ordered Sn0.125Ge0.875O (space group No. 160), (11-20) surface, from the bulk band edges; ML-HSE; IP: 5.50 eV